Estimated by a model fitted to DFT

- monoclinic HfO2 (space group P21/c), Nb on Hf's site next to Te on O's site: ML-predicted DFT-HSE06 pair binding energy (Nb_Hf⁺ + Te_O⁴⁺ → (Nb_Hf-Te_O)⁵⁺, energy cost of separating the pair) -0.41 eV